Read every value below as a machine-learned estimate of what the stated method would give, not as a calculation or measurement. Some random noise has been added.

We consider the Eu/Ge(100) interface with Al on the Ge sublattice (remark: an idealized interface), for which the estimated r2SCAN solute segregation energy (energy with the dopant at its preferred interface site less that with it in the semiconductor) is -0.5 eV.
In estimated HSE06, the attachment energy (one extra neutral interstitial joining a neutral cluster, positive if bound) associated with an extra H atom between lattice sites bound to a vacancy with one Te on neighbouring lattice sites in Ge (germanium) is 2.32 eV.
For reference, the estimated HSE06 binding energy for neutral pair from neutral constituents (positive if bound) for Mn on Ge's site next to interstitial Hf in diamond-cubic Ge (Fd-3m) is 2.6 eV.
For reference, the estimated HSE06 binding energy (positive if they attract) (between neutral defects) for a nitrogen–zirconium defect pair (Nᵢ–Zrᵢ) in zinc blende SiGe (modeled as an ordered alloy) is about 2.0 eV.
[estimated HSE06] The binding energy (energy cost of separating the pair) for neutral pair from neutral constituents for the P-Sn pair (P_O–Sn_La) in rhombohedral perovskite LAO is 4.9 eV.
We consider an overlayer of In(101) on β-gallia-structured Al₂O₃(100) with Zr at a coverage of 0.86 ML at the buried interface (remark: this method failed a lab check: a work of adhesion's change between two substrates), for which the estimated r²SCAN+rVV10 separation energy per unit area (after relaxation, impurity kept on the side that minimizes the energy) is 1.22 J/m².
For WC-terminated W₂C(110) covered first with Mg at 2.5 atoms per nm² and then with Ti(0001) (remark: this method has passed no lab check, and failed one on pairs that react), the work of separation (relaxed, with the impurity staying on whichever surface gives the lower energy) expected from estimated r²SCAN+rVV10 is about 4.8 J/m².
